Estimates, from a fitted model

For each compound: ML-estimated forbidden gap [eV]; ML-estimated enthalpy of formation from the elements [eV per atom]
Ba0.3Mg2.7Sb2: 0.8 -0.61
PtTl3Br5: 1.7 -0.74
VFeNO2: 1.0 -1.52
Sn3Co2Mg3O12: 2.6 -2.17
LiVSO4: 2.2 -2.05
BiYBa2Te5: 1.0 -1.38
Ti0.8Zr0.2S2: 0.76 -1.50
Ga0.65In0.35N: 2.2 -0.47
NiO8Cl2: 4.7 -0.33
Mo2SCl2: 1.8 -0.93
cesium hexabromoselenate: 2.2 -1.08
Pnma Na1.16In1.18Sb0.6534As0.0066O4: 3.6 -1.90
Cs0.26Rb1.74ZrCl6: 4.5 -2.28
Ba4As3: 0.71 -1.27
InCdAsTe: 0.68 -0.37
In2Te3O12: 3.0 -1.32
ZnBa2PN: 1.2 -0.84
K0.9Ag0.1HoBeF6: 7.2 -3.79
Zn0.12Cd2.88P2: 0.74 -0.22
In2Li2O6Sn: 3.8 -2.00
NbO4: 2.9 -1.84
BiSr2ScSe6: 1.1 -1.49
AlY2N4: 2.2 -1.42
Be0.8Cd0.2O: 5.4 -2.70